Machine-learning estimates, not calculations

| Crystal | Case | Theory | Remark | (+/0) charge transition level above the VBM [eV] |
|---|---|---|---|---|
| monoclinic HfO2 | F(i)–Re(Hf) center | ML-estimated HSE06 | shallow levels aren't counted | 2.88 |